Values estimated by a neural network

[ML-r²SCAN+U] monoclinic Ca1 Cu1 F5 in C2/c: Curie-Weiss temperature θCW = -240 K
[ML-r²SCAN+U] Ni6VO8 in Fm-3m: net magnetization = 0.058 T
[ML-r2SCAN meta-GGA] cubic Pt2 Si1 Ta1 in F-43m: cohesive energy per atom = 6.44 eV atom⁻¹
[ML-r2SCAN meta-GGA] tetragonal Al1 Mn1 Pt6 in P4/mmm: imaginary part of the interband dielectric function at 0.75 eV = 37.4
[ML-r2SCAN meta-GGA] tetragonal As3 Ba2 Ge1 Rh4 in I4mm: electrical resistivity times electron mean free path (ρ·λ) for transport along the best axis = 16.6 ×10⁻¹⁶ Ω m²
[ML-r2SCAN meta-GGA] Sc2BrIr2 in Immm: volume-normalised absorption cross-section of a small spherical particle in water over 700–1350 nm = 5.30 μm²/μm³
[ML-r2SCAN meta-GGA] tetragonal Ge1 In1 Pd6 in P4/mmm: ρλ product along the least favorable axis = 13.8 ×10⁻¹⁶ Ω m²
[ML-r²SCAN+rVV10] monoclinic Br1 N1 Si1 Sr2 in P2_1/m: reflectance (λ = 450 nm) = 21.1 %
[ML-PBEsol+U] Sr2MnWO6 in Fm-3m: n = 2.23
[ML-r²SCAN+rVV10] monoclinic B1 Te5 Th4 in C2/m: electronic DOS g(EF) = 0.370 per eV per atom
[ML-r2SCAN meta-GGA] Ba2LuAg5S6 in C2/m: cohesive energy per atom = 4.10 eV atom⁻¹
[ML-r²SCAN shifted to the HSE06 gap + SOC] monoclinic Cs2 Eu1 F6 Rb1 in P2_1/c: direct absorption onset at α = 10 μm⁻¹ = 8.35 eV
[ML-r2SCAN meta-GGA] monoclinic Mo1 O6 S2 in P2_1/c: hole DOS mass mdh = 4.7 m0
[ML-r2SCAN meta-GGA] orthorhombic B1 P1 Y3 in Cmcm: imaginary part of the interband dielectric function at 2 eV = 11.5
[ML-r²SCAN+U shifted to the HSE06 gap] rhombohedral C1 Co1 In2 O6 in R3: direct absorption onset at α = 10 μm⁻¹ = 4.81 eV
[ML-r2SCAN meta-GGA] rhombohedral B2 Mg1 Te6 Ti1 in R-3: me* (∥ ab) = 0.87 m0